Estimates, from a fitted model

Columns: ML-estimated lattice constant c [ångströms]; ML-estimated nanoindentation hardness [HV]
CaP6Ru4 [#121]: 7.25 1200
ordered Al0.75Ga0.25Te [#140]: 10.09 130
V2GeO [#194]: 10.46 533
PIrO4 [#136]: 7.25 1300
NdCoSbO [#129]: 8.68 563